# Output of a DFT surrogate for known or invented materials (not calculations)

With ML-HSE06, we obtain for CaPtH6 (P6_3mc, #186) a predicted band gap with spin-orbit coupling of 3.74 eV. Calculations on Zn3InAlO6 (R3m, #160) with ML-HSE06 yield a predicted band gap with spin-orbit coupling of 3.08 eV. With ML-HSE06, we obtain for LaAsOSe2 (P2_1/c, #14) a predicted band gap with spin-orbit coupling of 1.51 eV. With ML-HSE06, we obtain for Ca2ZnSbP (P21/m) a predicted band gap with spin-orbit coupling of 0.85 eV.